Compound	Space group	Method	Bulk modulus [GPa]
monoclinic AuAg5Pd6	C2/m	ML-DFT-PBEsol	159
La2GeS5	Pbam	ML-DFT-r2SCAN	77